KMnO2 (C2/m, monoclinic)
functional: ML-r2SCAN+U and HSE06
static k value: 9.0

TiRhBi (F-43m)
functional: ML-r2SCAN
shear modulus: 45.6 GPa

Be deposited on H-terminated diamond(110)
functional: ML-r2SCAN
interface energy: 0.96 J m⁻²

LiAgGa2S4 (Pmn21)
functional: ML-r2SCAN+rVV10
me*: 0.261 m0